Machine-learning estimates for real and hypothetical materials (not first-principles results):

| formula | space group | system | method | remark | result |
|---|---|---|---|---|---|
| B3 AlSb (100) surface | - | - | ML-DFT-PBEsol | - | ionization potential 5.00 eV |
| PbO2 | P42/mnm | O migration by the vacancy mechanism, charge: -2, path: the easiest | ML-r2SCAN on a learned potential's paths | - | migration barrier 0.84 eV |
| F₁₃OPSb₂ | P2₁/c, #14 | temperature: 300 K | ML-r2SCAN+rVV10 | - | isotopically pure lattice thermal conductivity 0.67 W/(m K) |
| AgN₃W₂ | P6₃22, #182 | neutral vacancy on the N sublattice, in the nitrogen-rich limit | ML-DFT-r2SCAN | - | defect formation energy 2.61 eV |
| K₂O₆PV | P2₁/c, #14 | - | ML-DFT-HSE06 | - | electronic permittivity 2.44 |
| amorphous W₀.₇₇Zr₀.₁₆N₀.₀₇ | - | - | ML-DFT-r2SCAN | a learned potential made the glass | formation energy 0.23 eV/atom |
| GdNa₂O₄Y | I-4m2, #119 | - | ML-DFT-r2SCAN | - | energy of formation -3.01 eV per atom |
| U₄W₃Y₂ (103) surface | I4/mmm, #139 | - | ML-DFT-r2SCAN | - | work function 3.33 eV |
| amorphous Nb₀.₅₈Pb₀.₃₄Al₀.₀₈O₁.₉₁ | - | - | ML-r2SCAN+rVV10 | a learned potential made the glass | formation energy -2.54 eV/atom |
| Ag₄Zn₅ | I4/mmm, #139 | - | ML-DFT-r2SCAN | - | plasma frequency 8.46 eV |
| Al₄S₈Ti | Pmma, #51 | Ga dopant on a Ti site | ML-DFT-HSE06 | further charges may be stable | transition level above valence band (+1/0) 0.26 eV |
| GeInSc₃SeTe₆ | R3, #146 | - | ML-r2SCAN0 | - | energy of formation -1.08 eV per atom |
| In₀.₆₂₅Ga₀.₃₇₅As₀.₅₆₂₅P₀.₄₃₇₅/AlAs₁₋ₓPₓ (x = 0.5625) heterojunction on GaAs(001) | - | - | ML-HSE06 with spin–orbit coupling | this method failed a lab check | hole barrier from the first layer into the second 0.71 eV |
| Au₂Hf₂O₉SiZr | P-1, #2 | - | ML-DFT-HSE06 | without LO-TO splitting | top optical phonon 952 cm⁻¹ |
| Br₆HfNi (0001) surface | P-31c, #163 | - | ML-r2SCAN+rVV10 | - | ionization potential 7.09 eV |
| CdMg₁₄Pb | P-3m1, #164 | - | ML-DFT-r2SCAN | - | mean linear thermal expansion at 300 K 21.4 ppm/K |
| MnO₃Se | Pnma, #62 | - | ML-r2SCAN+U | without LO-TO splitting | top optical phonon 790 cm⁻¹ |
| LaAg7Zn5 | Imm2 | - | ML-DFT-r2SCAN | - | predicted band gap 0.00 eV |
| amorphous SrSiAlOxNy (Sr:Si:Al = 42:37:21, O:N = 91:9) | - | - | an ML model of a learned potential | - | density 3.50 g/cm³ |
| BMg₂NSe₂ | Cmc2₁, #36 | temperature: 300 | ML-DFT-r2SCAN | - | mean lattice thermal conductivity with one isotope of each element at 300 K by the Boltzmann equation in r2SCAN 8.7 W/(m K) |
| Zr3Ti on amorphous ZrO2 with 4.5 O/nm² between them | - | - | ML-DFT-r2SCAN | a learned potential made the glass; this method failed a lab check | effective work function 3.59 eV |
| P-3m1 SrMg2Bi2(0001) on R-3c Cr2O3(0001) | - | - | ML-r2SCAN+rVV10 with HSE06 band edges | - | valence offset (film less substrate) 3.42 eV |
| Th3P4-type Ce₃S₄ (100) surface | - | - | ML-DFT-r2SCAN | - | surface energy 0.76 J/m² |
| amorphous N₀.₀₈Te₀.₆₃S₀.₂₉ | - | - | ML-r2SCAN+rVV10 | a learned potential made the glass | formation energy 0.09 eV/atom |